Surrogate-model predictions

With ML-predicted HSE06, we obtain for a magnesium atom occupying a titanium site beside substitutional carbon on the oxygen sublattice in anatase TiO2 (remark: shallow levels aren't counted) a transition level above valence band (0/-1) of 3.46 eV.
With estimated HSE06, we obtain for substitutional As on the N site as a nearest neighbour of B substituting for Si in sinoite (Si2N2O) (remark: shallow levels aren't counted) a +1/0 ionization level above the VBM of 1.66 eV.
With surrogate HSE06, we obtain for a single Ti atom replacing Al directly beside substitutional Mo on the Al site in wurtzite AlN (remark: shallow levels aren't counted) a 0/-1 ionization level above the VBM of 4.49 eV.
With surrogate HSE06, we obtain for the Ag_B-As_B pair in cubic BAs [F-43m] an energy released by the reaction Ag_B(-2) + As_B(+1) → Ag_B–As_B(-1) of 0.84 eV.
Calculations on the Li_Ga-Sn_Ga complex in wurtzite GaN with surrogate HSE06 yield a fixed-charge binding energy (q = -1) of 1.01 eV.
Calculations on Mo_i in the +3 charge state in wurtzite ZnO with surrogate r2SCAN yield a migration barrier of 1.21 eV.
With estimated HSE06, we obtain for the 1NN complex of substitutional C on the Hf site with Mg occupying one Si site in HfSiO4 [I41/amd] (remark: shallow levels aren't counted) a ε(-2/-4) − E_V of 5.58 eV.
Calculations on F on the O sublattice with the Zn-on-Zr substitution as its nearest neighbour in zircon, ZrSiO4 with ML-predicted HSE06 yield a binding energy of the pair in charge state +1 of 0.54 eV.
Calculations on the Cu_i-N_i pair in monoclinic HfO2 with ML-predicted HSE06 (remark: shallow levels aren't counted) yield a +4/+3 level relative to the VBM of 1.49 eV.
Calculations on the 1NN complex of interstitial K with Y substituting for Hf in Hf0.5Zr0.5O2 in hafnia's polar orthorhombic form, with Hf and Zr in alternate (001) planes with ML-estimated HSE06 yield a binding energy in the neutral charge state of 5.04 eV.
Calculations on S in place of one Se atom next to a F_i interstitial in zinc-blende ZnSe with ML-predicted HSE06 yield an energy released by the reaction S_Se(0) + F_i(+1) → S_Se–F_i(+1) of 0.32 eV.
Calculations on the K_Si-Nb_Si complex in alpha-quartz SiO2 with ML-predicted HSE06 yield a charge-neutral pair binding energy of 4.79 eV.